{"formula": "NH4I3", "sg": "Pnma", "case": "(112) surface", "xc": "ML-r2SCAN", "IP [eV]": 5.81}
{"formula": "AgYSr2F8", "sg": "I4/mmm", "case": "(112) facet", "xc": "ML-r2SCAN", "IP [eV]": 6.06}
{"formula": "BeGaH2F2", "sg": "Pnma", "case": "(001) facet", "xc": "ML-r2SCAN", "IP [eV]": 6.12}
{"formula": "Al2SrSi3O10", "sg": "P-1", "case": "(010) facet", "xc": "ML-r2SCAN", "IP [eV]": 6.63}
{"formula": "Ba3Te2Se", "sg": "Immm", "case": "(011) facet", "xc": "ML-r2SCAN", "IP [eV]": 4.49}
{"formula": "AsP3O2F16", "sg": "P2/c", "case": "(010) facet", "xc": "ML-r2SCAN+rVV10", "IP [eV]": 9.70}
{"formula": "Dy2Se2S", "sg": "Pnma", "case": "(101) facet", "xc": "ML-r2SCAN+rVV10", "remark": "4f levels left out", "IP [eV]": 5.96}
{"formula": "Nb2Ga4S11", "sg": "C2", "case": "(110) facet", "xc": "ML-r2SCAN", "IP [eV]": 6.16}
{"formula": "CdMg2S3", "sg": "Cmc21", "case": "(100) facet", "xc": "ML-r2SCAN", "IP [eV]": 6.85}
{"formula": "Tb2S3", "sg": "R-3c", "case": "(0001) facet", "xc": "ML-r2SCAN", "remark": "4f levels left out", "IP [eV]": 7.44}
{"formula": "SnCd10Mg4Te16", "sg": "I-42m", "case": "(001) facet", "xc": "ML-r2SCAN+rVV10", "IP [eV]": 5.40}
{"formula": "CdTeO2F2", "sg": "I41md", "case": "(100) facet", "xc": "ML-r2SCAN", "IP [eV]": 7.50}
{"formula": "FeSrLiN2", "sg": "P21/c", "case": "(100) facet", "xc": "ML-r2SCAN", "IP [eV]": 2.17}
{"formula": "V2Ca3O8", "sg": "P21/c", "case": "(010) facet", "xc": "ML-r2SCAN+rVV10", "IP [eV]": 6.87}
{"formula": "FeCuBa2O3Se", "sg": "P4/nmm", "case": "(001) facet", "xc": "ML-r2SCAN", "IP [eV]": 2.33}
{"formula": "K2AgHgAsO", "sg": "P-3m1", "case": "(01-13) surface", "xc": "ML-r2SCAN+rVV10", "IP [eV]": 3.46}
{"formula": "AgCO3", "sg": "C2/c", "case": "(001) facet", "xc": "ML-r2SCAN", "IP [eV]": 6.86}
{"formula": "Co3LaO6", "sg": "C2/m", "case": "(11-2) facet", "xc": "ML-r2SCAN", "IP [eV]": 4.76}
{"formula": "InZn2AsN4", "sg": "Pmn21", "case": "(010) facet", "xc": "ML-r2SCAN+rVV10", "IP [eV]": 5.55}
{"formula": "Ag4Ga3InZn4Se12", "sg": "C2221", "case": "(310) facet", "xc": "ML-r2SCAN", "IP [eV]": 5.78}
{"formula": "ZrFe2Ca2O7", "sg": "P-421m", "case": "(201) facet", "xc": "ML-r2SCAN", "IP [eV]": 5.06}
{"formula": "SnCuLaS3", "sg": "Pc", "case": "(110) facet", "xc": "ML-r2SCAN", "IP [eV]": 4.88}
{"formula": "ZrMnI6", "sg": "P-31c", "case": "(2-1-14) facet", "xc": "ML-r2SCAN", "IP [eV]": 6.29}
{"formula": "PbY8Ta3O21", "sg": "C2", "case": "(20-1) surface", "xc": "ML-r2SCAN", "IP [eV]": 5.61}